Properties predicted by machine learning for possibly hypothetical materials.

crystal	symmetry	theory	result
ScCl$_3$	R$\bar{3}$	ML-r2SCAN+rVV10	vibrational Helmholtz free energy at 298 K -17 meV atom⁻¹
InLa$_2$N$_2$	P4/nmm	ML-DFT (r2SCAN)	ρ 6.65 g/cm³